Neural-network predictions (not first-principles results):

ML-r²SCAN+rVV10 run on CsCuO(110)/Ba4As2O(001) interface (remark: this method failed a lab check) finished: ideal work of separation = 0.44 J/m^2
ML-r²SCAN+rVV10 run on Fm-3m Ir2P(111) on P21/c Ba3As14(011) (remark: this method failed a lab check) finished: ideal work of separation = 1.45 J/m^2
ML-r²SCAN+rVV10 run on Fm-3m TmN(100) on I-42d CaGeN2(110), fit 2 (remark: this method failed a lab check) finished: ideal work of separation = 1.31 J/m^2
ML-r²SCAN+rVV10 run on P213 FeSi(100) on P31c Si3N4(10-10) (remark: this method failed a lab check) finished: ideal work of separation = 2.53 J/m^2
ML-r²SCAN+rVV10 run on CaO(100)/hexagonal MoTe2(0001) interface (remark: this method failed a lab check) finished: ideal work of separation = 0.39 J/m^2
ML-r²SCAN+rVV10 run on R-3m CaGa2As2(11-20) on Pmc21 AlInN2(010) [wurtzite (10-10)] (remark: this method failed a lab check) finished: ideal work of separation = 1.62 J/m^2
ML-r²SCAN+rVV10 run on TiN(100)/Y3Al5O12(110) interface (remark: this method failed a lab check) finished: ideal work of separation = 1.56 J/m^2
ML-r²SCAN+rVV10 run on TiSb2(112)/TiN(100) interface (remark: this method failed a lab check) finished: ideal work of separation = 1.09 J/m^2
ML-r²SCAN+rVV10 run on LiGa(110)/InSb(100) interface (remark: this method failed a lab check) finished: ideal work of separation = 1.18 J/m^2
ML-r²SCAN+rVV10 run on Ni3P(100)/Si(111) interface (remark: this method failed a lab check) finished: ideal work of separation = 3.20 J/m^2
ML-r²SCAN+rVV10 run on R-3m Sr3V2O8(0001) on P3221 SiO2(10-10) (remark: this method failed a lab check) finished: ideal work of separation = 2.15 J/m^2
ML-r²SCAN+rVV10 run on Mo(100)/Gd3GaO6(110) interface (remark: this method failed a lab check) finished: ideal work of separation = 1.77 J/m^2
ML-r²SCAN+rVV10 run on P63/mmc Tc(10-10) on P-6m2 WC(10-10) (remark: this method failed a lab check) finished: ideal work of separation = 5.50 J/m^2
ML-r²SCAN+rVV10 run on NiF2(100)/Ge(100) interface (remark: this method failed a lab check) finished: ideal work of separation = 0.86 J/m^2
ML-r²SCAN+rVV10 run on Zr(0001)/Co2FeSi(111) interface (remark: this method failed a lab check) finished: ideal work of separation = 4.71 J/m^2
ML-r²SCAN+rVV10 run on P-6m2 LiPd(10-10) on R3m MoS2(0001) (remark: this method failed a lab check) finished: ideal work of separation = 1.11 J/m^2
ML-r²SCAN+rVV10 run on Mo5Si3(110)/cubic GeTe(100) interface (remark: this method failed a lab check) finished: ideal work of separation = 2.38 J/m^2
ML-r²SCAN+rVV10 run on InSb(110)/CaSe(100) interface (remark: this method failed a lab check) finished: ideal work of separation = 0.29 J/m^2
ML-r²SCAN+rVV10 run on Rb2HgO2(001)/GeSb2Te4(0001) interface (remark: this method failed a lab check) finished: ideal work of separation = 0.22 J/m^2
ML-r²SCAN+rVV10 run on P21/c La2SiO5(010) on Cmcm Ta3N5(001) (remark: this method failed a lab check) finished: ideal work of separation = 1.56 J/m^2
ML-r²SCAN+rVV10 run on BaHfN2(001)/BaSrTi2O6(110) [perovskite (100)] interface (remark: this method failed a lab check) finished: ideal work of separation = 3.04 J/m^2
ML-r²SCAN+rVV10 run on InGaN2(100) [wurtzite (11-20)]/SiC(100) (F-43m) interface (remark: this method failed a lab check) finished: ideal work of separation = 3.85 J/m^2
ML-r²SCAN+rVV10 run on Sb2Te3(0001)/KSmS2(0001) interface (remark: this method failed a lab check) finished: ideal work of separation = 0.23 J/m^2
ML-r²SCAN+rVV10 run on Pd3Sn(100)/Ag2ZnSnS4(001) interface (remark: this method failed a lab check) finished: ideal work of separation = 1.72 J/m^2
ML-r²SCAN+rVV10 run on PbTe(100)/CoSi2(111) interface (remark: this method failed a lab check) finished: ideal work of separation = 0.99 J/m^2
ML-r²SCAN+rVV10 run on Ga(111)/ZnAl2O4(100) interface, fit 3 (remark: this method failed a lab check) finished: ideal work of separation = 1.75 J/m^2
ML-r²SCAN+rVV10 run on PbS(100)/B(10-11) interface (remark: this method failed a lab check) finished: ideal work of separation = 1.97 J/m^2
ML-r²SCAN+rVV10 run on P63/mmc WSe2(0001) on P-31m InSiTe3(0001) (remark: this method failed a lab check) finished: ideal work of separation = 0.27 J/m^2
ML-r²SCAN+rVV10 run on F-43m CuBr(100) on Fm-3m YSb(100) (remark: this method failed a lab check) finished: ideal work of separation = 0.91 J/m^2
ML-r²SCAN+rVV10 run on t-ZrO2(100)/RbTbS2(10-11) interface (remark: this method failed a lab check) finished: ideal work of separation = 0.74 J/m^2
ML-r²SCAN+rVV10 run on CaZrO3(010)/PbSe(100) interface (remark: this method failed a lab check) finished: ideal work of separation = 1.02 J/m^2
ML-r²SCAN+rVV10 run on VP(10-10)/MgB2(0001) interface, fit 3 (remark: this method failed a lab check) finished: ideal work of separation = 3.27 J/m^2